# Learned estimates of DFT results (not simulated directly)

Ca2Ge3O8 (C2/m)
functional: ML-HSE06
electronic permittivity: 3.29

amorphous GaNbGeSe (atomic ratio Ga:Nb:Ge:Se = 26:8:6:60)
functional: ML-r2SCAN+rVV10
remark: a learned potential made the glass
formation energy: -0.55 eV/atom

BiLuO3/CaZr0.5Ti0.5O3 heterojunction (substrate: Sr0.5Pb0.5ZrO3(001))
functional: an ML model of a dielectric-dependent hybrid + spin-orbit coupling
remark: this method failed a lab check
electron barrier from the first layer into the second: -0.20 eV

Ga3Cl4F5 (P6322)
functional: ML-HSE06
predicted band gap: 5.03 eV

ScPtAl (C2/m), (001) slab
functional: ML-r2SCAN+rVV10
work function: 3.79 eV

Li3SbSe4 (I-43m)
functional: ML-r2SCAN and r2SCAN+rVV10
static dielectric constant: 16.4

LiCuGaAlS4 (I-4), Fe on the Li site (FeLi)
functional: ML-r2SCAN+rVV10 with HSE06 band edges
remark: further charges may be stable
transition level above valence band (+1/0): 2.07 eV

Rb3ZrAu5S6 (P-1)
functional: ML-r²SCAN
bulk modulus: 16.6 GPa

RbTe2Cl9 (P-1), (01-1) slab
functional: ML-r2SCAN+rVV10
ionization energy: 7.36 eV

orthorhombic Pd7Se4 (110) deposited on cubic LiI (111)
functional: ML-r2SCAN+rVV10
remark: this method failed a lab check
work of separation: 0.73 J/m²

Ba4FeTaO8 (Cmmm)
functional: ML-HSE06
electronic permittivity: 4.22

Ta6In2HgN5 (Pmmm), (012) slab
functional: an ML model of the study of adsorption in HSE06 (starting from r2SCAN's structures)
adsorption energy of N by HSE06: -1.04 eV